Approximate values: calculated results with some random noise added.

Entry for N at the O position next to B at the Mg position in rock-salt MgO (remark: B_Mg–N_O(+4) has rearranged away from the named sites; B_Mg–N_O(+4) may not be converged): approximate HSE06 (+4/0) defect level above the top of the valence band = about 1.72 eV.
Turning to Ibam SiSe2(010) on R3m BaTiO3(11-20), the approximate r2SCAN+rVV10 with HSE06 band edges barrier height for electrons going from BaTiO₃ to SiSe₂ amounts to about -0.33 eV.
Next is the Zn₀.₆₈₇₅Cd₀.₃₁₂₅S₀.₄₃₇₅Se₀.₅₆₂₅/CdₓMg₁₋ₓS (x = 0.1875) heterojunction grown on GaAs(001), where approximate HSE06+SOC puts the barrier height for holes going from Zn₀.₆₈₇₅Cd₀.₃₁₂₅S₀.₄₃₇₅Se₀.₅₆₂₅ to Cd₀.₁₈₇₅Mg₀.₈₁₂₅S at about 1.0 eV.
For diffusion of O-site S via O vacancies in corundum Al₂O₃ (neutral) (remark: At the highest saddle the closed shell isn't the lowest electronic state), the maximum E_saddle among steps that move the dopant at the approximate HSE06 level of theory is about 5.04 eV.
For reference, the approximate HSE06+SOC barrier height for electrons going from In₀.₅Ga₀.₅As₀.₆₈₇₅Sb₀.₃₁₂₅ to In₀.₄₃₇₅Al₀.₅₆₂₅As₀.₅₆₂₅Sb₀.₄₃₇₅ for the In₀.₅Ga₀.₅As₀.₆₈₇₅Sb₀.₃₁₂₅/In₀.₄₃₇₅Al₀.₅₆₂₅As₀.₅₆₂₅Sb₀.₄₃₇₅ heterojunction grown on InAs(001) is 0.77 eV.
The value we adopt for the approximate HSE06 segregation energy E_seg from the In₀.₅Ga₀.₅As interior of substitutional Bi on the As site at the In₀.₅Al₀.₅As/In₀.₅Ga₀.₅As(001) interface (1.44 x 10^14 cm^-2) is 0.0 eV.
For reference, the approximate HSE06+SOC barrier height for holes going from GaSb to In₀.₃₇₅Ga₀.₆₂₅Sb for GaSb/In0.375Ga0.625Sb on GaSb(001) is about -0.40 eV.
Within the approximate r2SCAN approximation, the vacancy formation energy E_f for Mo migration by the vacancy mechanism in Nb (Im-3m, bcc, on Nb's site, paired with a vacancy of Nb) takes the value about 3.33 eV.
For Mg₃La/4H-SiC(0001̄) (remark: this method failed its lab check), we find the approximate r2SCAN with HSE06 band edges barrier height ΦBn to be 1.4 eV.
